{"formula": "rhombohedral Ir1 Pt3 Sb8", "sg": "R-3, #148", "xc": "ML-r²SCAN", "ρλ [×10⁻¹⁶ Ω m²]": 28.5}
{"formula": "tetragonal In2 Ta15 V2", "sg": "P4/mmm, #123", "xc": "ML-r²SCAN", "ρλ [×10⁻¹⁶ Ω m²]": 16.2}
{"formula": "hexagonal Au1 Ru2 Si1 Ti4", "sg": "P-6m2, #187", "xc": "ML-r²SCAN", "ρλ [×10⁻¹⁶ Ω m²]": 17.1}
{"formula": "tetragonal Au1 Hf1 In2", "sg": "P4/mmm, #123", "xc": "ML-r²SCAN", "ρλ [×10⁻¹⁶ Ω m²]": 15.1}
{"formula": "Y3ZrZn3", "sg": "Cmcm", "xc": "ML-r²SCAN", "ρλ [×10⁻¹⁶ Ω m²]": 25.8}
{"formula": "Ta3Au5", "sg": "P4/mmm", "xc": "ML-r²SCAN", "ρλ [×10⁻¹⁶ Ω m²]": 12.1}
{"formula": "rhombohedral Au4 Zn3 Zr1", "sg": "R-3m, #166", "xc": "ML-r²SCAN", "ρλ [×10⁻¹⁶ Ω m²]": 12.2}
{"formula": "tetragonal Cu1 Ni3 Se4", "sg": "P-4m2, #115", "xc": "ML-r²SCAN", "ρλ [×10⁻¹⁶ Ω m²]": 16.1}
{"formula": "monoclinic Ag8 Ca1 Zn2", "sg": "C2/m, #12", "xc": "ML-r²SCAN", "ρλ [×10⁻¹⁶ Ω m²]": 14.2}
{"formula": "tetragonal Pt2 Ti1 Zn1", "sg": "P4/mmm, #123", "xc": "ML-r²SCAN", "ρλ [×10⁻¹⁶ Ω m²]": 13.4}
{"formula": "PtGe", "sg": "Pnma", "xc": "ML-r²SCAN", "ρλ [×10⁻¹⁶ Ω m²]": 18.5}
{"formula": "monoclinic Ba1 Pd3 Sb9", "sg": "C2/m, #12", "xc": "ML-r²SCAN", "ρλ [×10⁻¹⁶ Ω m²]": 23.6}